Estimates, from a fitted model

Columns: ML-estimated Young's modulus [gigapascals]; ML-estimated melting point [K]
Sm2Ge2O7 | 154 1800
Co5P | 208 1400
Mg1.97Li0.03Ge0.95Sn0.05 | 98 1300
PtIn | 137 1500
Fe2GeB2 | 260 1500
HfLi | 67 1200
C5HfNbTiVZr | 429 2900
HfZrTaNbVC5 | 455 3000